Machine-learning estimates, not calculations

With ML-estimated HSE06, we obtain for As on Zr's site next to Ti on Si's site in zircon, ZrSiO4 (remark: shallow levels aren't counted) a transition level above valence band (-3/-4) of 6.11 eV. With ML-HSE06, we obtain for the nearest-neighbour configuration of the Sn-on-C substitution and F substituting for C in 4H-SiC (remark: shallow levels aren't counted) a transition level below conduction band (+3/+1) of 2.34 eV.